Machine-learning estimates, not calculations

We ran ML-estimated r2SCAN+rVV10 on I4/mmm Pt2Si(112) on Cmc21 ZrGeTe4(010) (remark: this method failed a lab check: work of separation) and found that its work of separation is 0.83 J/m².
We ran ML-estimated r2SCAN+rVV10 on hexagonal Tc(10-11) on FeB-type TiB(101) and found that its work of separation is 5.06 J/m².
When hexagonal La10Si8O3(10-10) on rutile-type IrO2(100) is calculated with ML-estimated r2SCAN+rVV10, the work of separation is 4.04 J/m².
We ran ML-estimated r2SCAN+rVV10 on Cmc21 Cs2S3(110) on P3121 Se(10-10) and found that its work of separation is 0.26 J/m².
We ran ML-estimated r2SCAN+rVV10 on cubic LaS(100) on cubic VH2(110) and found that its work of separation is 1.43 J/m².
We ran ML-estimated r2SCAN+rVV10 on monoclinic TaAs2(20-1) on NaCl-type TbN(100) (remark: this method failed a lab check: work of separation) and found that its work of separation is 1.25 J/m².
When tetragonal HfSiS(001) on triclinic HfZrO4(101) [baddeleyite (-101)] is calculated with ML-estimated r2SCAN+rVV10 (remark: this method failed a lab check: work of separation), the work of separation is 0.97 J/m².
We ran ML-estimated r2SCAN+rVV10 on L12 ThRh3(100) on trigonal Ag2F(01-11) and found that its work of separation is 2.27 J/m².
We ran ML-estimated r2SCAN+rVV10 on tetragonal Ba2OTe(001) on orthorhombic inverse perovskite Sr3SiO(010) and found that its work of separation is 0.68 J/m².
We ran ML-estimated r2SCAN+rVV10 on rhombohedral PdCoO2(0001) on orthorhombic Ca3VN3(010) (remark: this method failed a lab check: work of separation) and found that its work of separation is 3.29 J/m².
We ran ML-estimated r2SCAN+rVV10 on tetragonal Ta2B(211) on hexagonal NiSb(10-11) and found that its work of separation is 3.62 J/m².
We ran ML-estimated r2SCAN+rVV10 on hexagonal Nd2O3(0001) on rhombohedral Bi2GeTe4(0001) and found that its work of separation is 0.28 J/m².
When orthorhombic V2B3(111) on hexagonal MnSb(10-11) is calculated with ML-estimated r2SCAN+rVV10, the work of separation is 2.67 J/m².
When wurtzite-stannite Cu2CdSiSe4(110) on wurtzite-stannite Cu2HgSiSe4(110) is calculated with ML-estimated r2SCAN+rVV10, the work of separation is 0.57 J/m².
When Pb(001) on BaF2(111) is calculated with ML-estimated r2SCAN+rVV10 (remark: this method failed a lab check: a work of adhesion's change between two substrates), the work of separation is 0.26 J/m².
When tetragonal Sn(100) on tetragonal BaHI(001) is calculated with ML-estimated r2SCAN+rVV10 (remark: this method failed a lab check: work of separation), the work of separation is 0.25 J/m².
When Cmcm Sr3Sn2O7(100) on R-3m NaErS2(10-14) is calculated with ML-estimated r2SCAN+rVV10, the work of separation is 1.16 J/m².
We ran ML-estimated r2SCAN+rVV10 on hexagonal Tm(10-11) on tetragonal Pt2Si(101) and found that its work of separation is 4.06 J/m².
We ran ML-estimated r2SCAN+rVV10 on MoSi2-type OsAl2(101) on cubic RuTe2(110) and found that its work of separation is 2.33 J/m².
We ran ML-estimated r2SCAN+rVV10 on rhombohedral RbHoS2(0001) on tetragonal Ba2ZrO4(001) and found that its work of separation is 0.27 J/m².
When monoclinic TaTe2(20-1) on tetragonal TiAl3(001) is calculated with ML-estimated r2SCAN+rVV10, the work of separation is 1.28 J/m².
When monoclinic Sr2Ru3O10(10-1) on cubic Laves phase YNi2(100) is calculated with ML-estimated r2SCAN+rVV10, the work of separation is 3.88 J/m².
We ran ML-estimated r2SCAN+rVV10 on tetragonal Ba2ZnN2(001) on ReO3-type UO3(100) and found that its work of separation is 2.58 J/m².
We ran ML-estimated r2SCAN+rVV10 on D8m V5Si3(101) on rhombohedral RhF3(01-12) (remark: this method failed a lab check: work of separation) and found that its work of separation is 3.31 J/m².